According to ML-r²SCAN, non-crystalline Ge54Te27Se19 (remark: a learned potential made the glass) has a dielectric constant κ (static) of 27.0.
According to ML-r²SCAN, non-crystalline Ti0.51Hf0.42Si0.07O0.8N0.8 (remark: a learned potential made the glass) has a dielectric constant κ (static) of 28.2.
According to ML-r²SCAN, non-crystalline 88.9TiO2-11.1Al2O3 (mol%) (remark: a learned potential made the glass) has a dielectric constant κ (static) of 25.5.
At the ML-r²SCAN level, non-crystalline Al0.89Hf0.11O1.018N0.358 (remark: a learned potential made the glass) shows a dielectric constant κ (static) of 10.4.
At the ML-r²SCAN level, non-crystalline 76.5ZrO2-18.5Al2O3-4.9Ta2O5 (mol%) (remark: a learned potential made the glass) shows a dielectric constant κ (static) of 19.1.
According to ML-r²SCAN, amorphous Si48F42Ba10 oxide (remark: a learned potential made the glass) has a dielectric constant κ (static) of 5.99.
According to ML-r²SCAN, non-crystalline 38.9Al2O3-25.9La2O3-20.4Y2O3-14.8HfO2 (mol%) (remark: a learned potential made the glass) has a dielectric constant κ (static) of 16.6.
At the ML-r²SCAN level, non-crystalline 61.1BaO-22.2Al2O3-16.7B2O3 (mol%) (remark: a learned potential made the glass) shows a dielectric constant κ (static) of 10.8.
At the ML-r²SCAN level, non-crystalline Ge21In11Te68 (remark: a learned potential made the glass) shows a dielectric constant κ (static) of 28.1.
According to ML-r²SCAN, non-crystalline Si49Zr51 (ρ = 2.670 g/cm³) (remark: a learned potential made the glass) has a dielectric constant κ (static) of 17.7.
According to ML-r²SCAN, amorphous Cu47Ta32Bi15Ba6 oxide (remark: a learned potential made the glass) has a dielectric constant κ (static) of 18.8.
At the ML-r²SCAN level, non-crystalline As67H15N18 (ρ = 1.985 g/cm³) (remark: a learned potential made the glass) shows a dielectric constant κ (static) of 13.7.
At the ML-r²SCAN level, a-Ga21Ge13Ta66 (remark: a learned potential made the glass) shows a dielectric constant κ (static) of 18.7.
At the ML-r²SCAN level, non-crystalline 65.5SnO2-14.9Al2O3-12.6SiO2-6.9ZrO2 (mol%) (remark: a learned potential made the glass) shows a dielectric constant κ (static) of 12.4.
According to ML-r²SCAN, non-crystalline Ge17In8Se75 (remark: a learned potential made the glass) has a dielectric constant κ (static) of 10.0.
According to ML-r²SCAN, amorphous Si58N26Ba16 oxide (remark: a learned potential made the glass) has a dielectric constant κ (static) of 6.76.